ML-r2SCAN gives S in Pt at 600 K a ΔG_seg (bulk → GB) of -1.2 eV. ML-r2SCAN gives O in the Ag matrix (T = 600 K) a ΔG_seg (bulk → GB) of -0.4 eV. ML-r2SCAN gives La in the Al matrix (T = 700 K) a ΔG_seg (bulk → GB) of -1.8 eV. ML-r2SCAN gives lithium in hexagonal close-packed cobalt at 900 K a ΔG_seg (bulk → GB) of -0.2 eV. ML-r2SCAN predicts that As in the Pd matrix (T = 700 K) has a ΔG_seg (bulk → GB) of -0.6 eV. ML-r2SCAN predicts that Y in Ir at 600 K has a ΔG_seg (bulk → GB) of -1.5 eV. ML-r2SCAN gives F in the Cu matrix (T = 700 K) a ΔG_seg (bulk → GB) of -0.9 eV. ML-r2SCAN predicts that Sb in the Rh matrix (T = 850 K) has a ΔG_seg (bulk → GB) of -0.6 eV. ML-r2SCAN predicts that Hf in the Ni matrix (T = 600 K) has a ΔG_seg (bulk → GB) of -0.9 eV. ML-r2SCAN predicts that Tc in W at 700 K has a ΔG_seg (bulk → GB) of -0.6 eV. ML-r2SCAN gives C in Mo at 850 K a ΔG_seg (bulk → GB) of -2.2 eV. ML-r2SCAN gives P in Ni at 500 K a ΔG_seg (bulk → GB) of -1.1 eV.